Learned estimates of DFT results for known or invented materials (not calculations).

At the ML-PBEsol + SOC level, Ir₂WAl (P4/mmm) shows a bulk resistivity at room temperature of 10.0 μΩ·cm. At the ML-DFT-r2SCAN level, La₃P₂Te (Immm) shows a bulk resistivity at room temperature of 24.8 μΩ·cm. According to ML-DFT-r2SCAN, Hg₂SeS (P-4m2) has a bulk resistivity at room temperature of 72 μΩ·cm. According to ML-DFT-r2SCAN, CaLa₂N (P-3m1) has a bulk resistivity at room temperature of 67 μΩ·cm. At the ML-DFT-r2SCAN level, TmPdZn (Pnma) shows a bulk resistivity at room temperature of 24.5 μΩ·cm. At the ML-DFT-r2SCAN level, NiIr2Cu (P4/nmm) shows a bulk resistivity at room temperature of 11.1 μΩ·cm. According to ML-DFT-r2SCAN, InPd₄Zn₂Si (P4/mmm) has a bulk resistivity at room temperature of 12.8 μΩ·cm. According to ML-DFT-PBEsol, Al₃Zn₄Cu₂Rh₃ (Immm) has a bulk resistivity at room temperature of 11.7 μΩ·cm. According to ML-DFT-r2SCAN, Ba₂ScFeSi₃Ru₂ (P4mm) has a bulk resistivity at room temperature of 57 μΩ·cm. At the ML-PBEsol + SOC level, YFe₃Co₂Si₃Pt₅ (P4mm) shows a bulk resistivity at room temperature of 40.9 μΩ·cm. According to ML-DFT-PBEsol, Mg7ZnGa5NiRh2 (P6/mmm) has a bulk resistivity at room temperature of 17.8 μΩ·cm. At the ML-DFT-PBEsol level, Mo₃CrC₃ (Pmmn) shows a bulk resistivity at room temperature of 36.4 μΩ·cm. According to ML-DFT-r2SCAN, Sc₂RuZn (Fm-3m) has a bulk resistivity at room temperature of 15.4 μΩ·cm. According to ML-DFT-r2SCAN, Zr₃HfNbOsB₉ (P3m1) has a bulk resistivity at room temperature of 16.5 μΩ·cm. At the ML-DFT-r2SCAN level, ErHg₂Nd (Fm-3m) shows a bulk resistivity at room temperature of 42.3 μΩ·cm. At the ML-DFT-r2SCAN level, Ni₁₅Ag₂₀Sb₂Ir₃ (I-4m2) shows a bulk resistivity at room temperature of 20.5 μΩ·cm.